Estimates for ideal, clean interfaces

ML-estimated r²SCAN+rVV10 predicts that TaN(11-20) [P-62m] covered by VH<sub>2</sub>(110) has a work of separation (WoS) of 3.25 J/m^2.

ML-estimated r²SCAN+rVV10 predicts that Pca21 HfO2(100) on Fm-3m BaS(100) has a work of separation (WoS) of 0.78 J/m^2.

ML-estimated r²SCAN+rVV10 gives BP(110) covered by BaSe(100) a work of separation (WoS) of 0.53 J/m^2.

ML-estimated r²SCAN+rVV10 gives HoRh(111) covered by AlB2-type YSi<sub>2</sub>(10-10) a work of separation (WoS) of 3.51 J/m^2.

ML-estimated r²SCAN+rVV10 gives Sr<sub>2</sub>SnS<sub>4</sub>(100) covered by Nb<sub>3</sub>Se<sub>4</sub>(10-10) (remark: this method failed a lab check: work of separation) a work of separation (WoS) of 1.28 J/m^2.

ML-estimated r²SCAN+rVV10 gives Li<sub>2</sub>PdO<sub>2</sub>(011) covered by SrZrN<sub>2</sub>(10-14) a work of separation (WoS) of 0.77 J/m^2.

ML-estimated r²SCAN+rVV10 predicts that RbCaF<sub>3</sub>(110) covered by LaMg<sub>2</sub>(110) (remark: this method failed a lab check: work of separation) has a work of separation (WoS) of 0.97 J/m^2.

ML-estimated r²SCAN+rVV10 predicts that CdAs<sub>2</sub>O<sub>6</sub>(10-12) covered by Nb<sub>3</sub>S<sub>4</sub>(10-10) (remark: this method failed a lab check: work of separation) has a work of separation (WoS) of 1.79 J/m^2.

ML-estimated r²SCAN+rVV10 gives ZnSnAs<sub>2</sub>(101) covered by SrSn(001) (remark: this method failed a lab check: work of separation) a work of separation (WoS) of 0.95 J/m^2.

ML-estimated r²SCAN+rVV10 gives P63/m Nb3S4(11-20) on Fm-3m NiSi2(111) a work of separation (WoS) of 0.98 J/m^2.

ML-estimated r²SCAN+rVV10 predicts that ScPtSb(110) covered by FeAl<sub>6</sub>(100) (remark: this method failed a lab check: work of separation) has a work of separation (WoS) of 2.25 J/m^2.

ML-estimated r²SCAN+rVV10 gives AlInN<sub>2</sub>(110) [wurtzite (10-10)] covered by TlI(001) a work of separation (WoS) of 0.86 J/m^2.

ML-estimated r²SCAN+rVV10 predicts that Cmcm HfSi2(010) on P-31c Ti3O(0001) has a work of separation (WoS) of 5.11 J/m^2.

ML-estimated r²SCAN+rVV10 gives I4/mmm SrGa4(112) on P-3m1 Ag2F(10-10) a work of separation (WoS) of 1.67 J/m^2.

ML-estimated r²SCAN+rVV10 gives K<sub>2</sub>Te(110) covered by CdCN<sub>2</sub>(11-20) a work of separation (WoS) of 0.81 J/m^2.

ML-estimated r²SCAN+rVV10 predicts that TlAgTe(100) covered by AlB2-type YSi<sub>2</sub>(11-20) (remark: this method failed a lab check: work of separation) has a work of separation (WoS) of 0.79 J/m^2.